Surrogate-model predictions

monoclinic zirconia (space group P2_1/c, #14), nearest-neighbor In(Zr)–Ca(Zr) pair by ML-predicted HSE06 hybrid DFT -> binding energy (positive if they attract) (Ca_Zr(0) + In_Zr(-1) → Ca_Zr–In_Zr(-1)) 0.57 eV
wurtzite GaN (space group P63mc), C on Ga's site next to Y on Ga's site by ML-estimated HSE06 hybrid DFT -> binding energy (positive if they attract) (Fermi level at the valence band's top) 0.79 eV
baddeleyite-type hafnium oxide, nearest-neighbor Se(O)–Nb(Hf) pair by ML-predicted HSE06 hybrid DFT -> binding energy (positive if they attract) (Nb_Hf(+1) + Se_O(0) → Nb_Hf–Se_O(+1)) 0.34 eV
4H-silicon carbide, vanadium substitutional on silicon adjacent to a platinum substitutional on carbon by ML-predicted HSE06 hybrid DFT -> binding energy (positive if they attract) (Pt_C(+1) + vanadium_Si(+1) → Pt_C–vanadium_Si(+2)) 1.12 eV
diamond cubic silicon, nearest-neighbor N(i)–In(Si) pair by surrogate HSE06 hybrid DFT -> binding energy (positive if they attract) (In_Si(-1) + N_i(0) → In_Si–N_i(-1)) 0.47 eV
2H-aluminum nitride, nearest-neighbor La(Al)–C(Al) pair by ML-estimated HSE06 hybrid DFT -> binding energy (positive if they attract) (C_Al(0) + La_Al(0) → C_Al–La_Al(0)) 1.13 eV
β-gallium oxide (space group C2/m, #12), nearest-neighbor Mo(Ga)–Fe(Ga) pair by estimated HSE06 hybrid DFT -> binding energy (positive if they attract) (Fe_Ga(0) + Mo_Ga(+2) → Fe_Ga–Mo_Ga(+2)) 0.09 eV